# Predictions of a model fitted to DFT for possibly hypothetical materials (not simulated directly)

According to ML-r²SCAN+U, Li2NiZrO4 in P4/mmm has a predicted bandgap energy of 2.88 eV.
At the ML-r²SCAN+rVV10 with HSE06 band edges level, cubic GaN(110) with a VB2(10-11) overlayer, lattice match 2 (remark: this method failed a lab check) shows a Schottky barrier Φ_n of 0.72 eV.